Estimates, from a fitted model

# ML-estimated fundamental band gap [eV]; ML-estimated formation energy [eV/atom]; ML-estimated melting temperature [K]; ML-estimated highest Γ-point phonon frequency [cm⁻¹]; ML-estimated linear thermal expansion coefficient [10⁻⁶/K]
R3̄m CuNbN₁.₉₄Ge₀.₀₆: 1.43 -0.57 1724 793 6.6
Ag2Ga2TeSe3: 1.58 -0.46 1081 249 7.4
Sc0.06V1.94O5: 2.12 -2.34 1045 1017 14.6
Ce4Ga5AsSe15: 1.68 -1.29 1287 287 11.7
Cr₃Gd(PbO₄)₃: 1.75 -1.96 1276 899 13.5
Pbcm AlH6SeCl3O2: 5.31 -1.14 403 2911 29.0
Ta₂PHS₂N₄: 2.32 -0.83 1356 2238 8.8
Pnma BiAg3S3: 1.53 -0.21 852 306 16.0
Rb₄Cu₉(SbO₃)₄: 2.15 -1.14 976 667 18.6
Sr₃N₂: 0.99 -0.70 1527 426 15.6
Ba₂LaBi₀.₀₃Sb₀.₉₇O₆: 3.95 -2.92 2319 726 8.1
ordered Ba₀.₅Ca₀.₅SiO₃: 6.78 -3.39 1779 1087 11.5
AlCdAsS: 2.23 -0.73 1578 402 5.6
LiGa2AgS4: 3.11 -0.94 1219 405 7.9
Cu₂.₁Zn₁.₀₄Ge₀.₄₀₈Sn₀.₀₇₂Si₀.₄₈Se₄: 1.58 -0.48 1179 403 9.9
InSb0.96Ge0.04: 0.24 -0.13 760 189 5.6
In₀.₀₂Ga₀.₉₈As: 1.38 -0.41 1417 271 6.2
LiNbS₂O₇: 3.68 -1.95 875 1141 20.1
YTaS₄: 1.60 -1.59 1587 402 10.2
La₁.₇₅Nd₀.₂₅Pb₂O₇: 2.38 -2.32 1744 641 10.2
Au6K11Se9Te3: 1.63 -0.87 862 228 31.9
Ga2GeSeO6: 4.50 -1.74 1304 894 8.4
Pnma SmFe2BiO6: 1.83 -2.15 1580 658 9.5
B₂Se₃: 2.29 -0.23 762 903 17.3
Cd₀.₁₁Hg₀.₈₉Te: 0.15 -0.20 907 152 5.4
Ge₀.₇Se₀.₃Te: 0.60 -0.16 757 252 14.2
RbSb₃(TeO₆)₂: 3.76 -1.50 1241 848 13.2
Hf0.02Zr0.98SnO4: 4.78 -2.90 2304 763 4.1
Ga2SiSe3: 1.95 -0.65 931 479 13.9
Al₀.₈₃Ga₀.₁₇N: 5.39 -1.50 2460 794 4.2
CuInS₁.₁Te₀.₉: 1.17 -0.46 1130 304 9.0
Rb₃CsEr₂S₅: 3.13 -1.86 1420 298 19.4